Surrogate-model predictions for materials that may not exist:

ML-r²SCAN+rVV10 with HSE06 band edges run on C2/m Al2O3(100) on Pnna GeAsSe(001) finished: VBO (Al2O3 relative to GeAsSe) = -1.6 eV
ML-r²SCAN+rVV10 with HSE06 band edges run on tetragonal Th2N2Te(101)/rhombohedral Al2O3(11-23) interface finished: VBO (Th2N2Te relative to Al2O3) = 3.4 eV
ML-r²SCAN+rVV10 with HSE06 band edges run on tetragonal AgInSe2(110)/orthorhombic Ta3N5(001) interface finished: VBO (AgInSe2 relative to Ta3N5) = 0.5 eV
ML-r²SCAN+rVV10 with HSE06 band edges run on R-3 Y6WO12(01-12) on Pnma GdAlO3(110) (remark: 4f levels left out) finished: VBO (Y6WO12 relative to GdAlO3) = 0.4 eV
ML-r²SCAN+rVV10 with HSE06 band edges run on rock-salt LiI(100)/tetragonal ScVO4(100) interface finished: VBO (LiI relative to ScVO4) = 2.6 eV
ML-r²SCAN+rVV10 with HSE06 band edges run on orthorhombic Sr3P4(110)/tetragonal BaHfN2(001) interface, lattice match 2 finished: VBO (Sr3P4 relative to BaHfN2) = -0.2 eV
ML-r²SCAN+rVV10 with HSE06 band edges run on cubic InSb(110)/orthorhombic Sr2Nb2O7(010) interface finished: VBO (InSb relative to Sr2Nb2O7) = 3.4 eV
ML-r²SCAN+rVV10 with HSE06 band edges run on trigonal Se(10-10)/tetragonal CuInS2(110) interface, lattice match 2 finished: VBO (Se relative to CuInS2) = -0.1 eV
ML-r²SCAN+rVV10 with HSE06 band edges run on fluorite CaF2(110)/monoclinic As2Te3(001) interface, lattice match 2 finished: VBO (CaF2 relative to As2Te3) = -4.4 eV
ML-r²SCAN+rVV10 with HSE06 band edges run on tetragonal ZrO2(001)/hexagonal InN(11-20) interface finished: VBO (ZrO2 relative to InN) = -2.1 eV
ML-r²SCAN+rVV10 with HSE06 band edges run on orthorhombic Zn2SnO4(010) [spinel (110)]/tetragonal GeO2(100) interface finished: VBO (Zn2SnO4 relative to GeO2) = 1.0 eV
ML-r²SCAN+rVV10 with HSE06 band edges run on P63mc CdS(11-20) on Cmc21 Si2N2O(110) finished: VBO (CdS relative to Si2N2O) = 0.7 eV
ML-r²SCAN+rVV10 with HSE06 band edges run on cubic BAs(110)/tetragonal CuInS2(110) interface finished: VBO (BAs relative to CuInS2) = 0.6 eV
ML-r²SCAN+rVV10 with HSE06 band edges run on cubic C(100)/cubic InP(111)B interface, lattice match 2 finished: VBO (C relative to InP) = -0.3 eV
ML-r²SCAN+rVV10 with HSE06 band edges run on Pbcn Rh2S3(100) on Fd-3m Si(100) finished: VBO (Rh2S3 relative to Si) = -0.1 eV
ML-r²SCAN+rVV10 with HSE06 band edges run on tetragonal BaS3(101)/rock-salt LiF(100) interface finished: VBO (BaS3 relative to LiF) = 4.8 eV
ML-r²SCAN+rVV10 with HSE06 band edges run on tetragonal CaO2(001)/tetragonal CuInSe2(101) interface finished: VBO (CaO2 relative to CuInSe2) = -1.3 eV
ML-r²SCAN+rVV10 with HSE06 band edges run on CaFe2O4-type SrIn2O4(100)/cubic InP(100) interface, lattice match 2 finished: VBO (SrIn2O4 relative to InP) = -2.1 eV
ML-r²SCAN+rVV10 with HSE06 band edges run on R-3c FeBO3(0001) on P-421m BaS3(101) finished: VBO (FeBO3 relative to BaS3) = -2.4 eV
ML-r²SCAN+rVV10 with HSE06 band edges run on trigonal Te(10-10)/monoclinic Y2MoO6(100) interface finished: VBO (Te relative to Y2MoO6) = 2.3 eV
ML-r²SCAN+rVV10 with HSE06 band edges run on Fd-3m Ge(100) on Pn-3m Cu2O(110) finished: VBO (Ge relative to Cu2O) = 1.2 eV
ML-r²SCAN+rVV10 with HSE06 band edges run on orthorhombic SiSe2(010)/trigonal Te(10-10) interface finished: VBO (SiSe2 relative to Te) = -1.6 eV
ML-r²SCAN+rVV10 with HSE06 band edges run on rhombohedral NaHoS2(10-14)/perovskite PrScO3(101) interface (remark: 4f levels left out) finished: VBO (NaHoS2 relative to PrScO3) = 1.5 eV
ML-r²SCAN+rVV10 with HSE06 band edges run on spinel MgIn2S4(100)/cubic GaP(110) interface finished: VBO (MgIn2S4 relative to GaP) = -1.4 eV